Formula; Symmetry; System; Theory; Remark; Result
Ru2B3–GaSb(001) interface; -; -; ML-r²SCAN with HSE06 band edges; this method failed a lab check; electron injection barrier 0.32 eV
Fm-3m NaF(100) on I4/mcm RbN3(001); -; -; ML-r²SCAN+rVV10 with HSE06 band edges; -; valence band offset ΔE_v (positive if lower in RbN3) -2.25 eV
tetragonal RhScAs; No. 109; -; ML-r²SCAN; -; unscreened plasma frequency 3.61 eV
amorphous SiO2/HfO2 with an oxide layer of 50% Cs and 50% Gd; -; -; ML-r²SCAN; "a learned potential made the glass; this method failed a lab check; the HfO2 is largely crystalline"; Vth change -1.185 V
crystalline MoZrN2/a-HfSiO4 gate stack; -; -; ML-r²SCAN; a learned potential made the glass; unrelaxed W_ad 1.61 J/m^2
cubic CaS(100) on top of cubic GaSb(100); -; -; ML-r²SCAN+rVV10 with HSE06 band edges; -; valence band offset ΔE_v (positive if lower in GaSb) -2.55 eV
monoclinic Ca3SeO8; No. 9; -; ML-r²SCAN+U; -; conduction-band effective mass 0.84 m0
tetragonal SnAg2Fe4Al; No. 107; migration of the iron interstitial, path: the easiest; ML-r²SCAN on a learned potential's paths; -; migration energy barrier 0.41 eV
Zr3AlIn2F21; P-421m; -; ML-r²SCAN; -; heat of formation -3.61 eV per atom
cubic TiPu3O; No. 221; -; ML-r²SCAN+rVV10; -; unscreened plasma frequency 2.03 eV
rhombohedral HgLi2Rb2Sb2; No. 166; -; ML-HSE; -; predicted band gap E_g 1.28 eV
trigonal Pt4Pd4AlMn4Ti3; No. 156; (11-22)-oriented surface; ML-r²SCAN; -; surface energy 1.77 J/m^2